According to ML-r2SCAN, quasi-harmonic to first order, rhombohedral TbFe(BO3)2 (R-3, No. 148) has a r2SCAN-calculated average linear thermal expansivity at T = 300 K of 4.9 ppm/K.
According to ML-r2SCAN, quasi-harmonic to first order, Si$_{8}$H$_{18}$C$_{4}$S$_{3}$ (P$\bar{1}$) has a r2SCAN-calculated average linear thermal expansivity at T = 300 K of 25.4 ppm/K.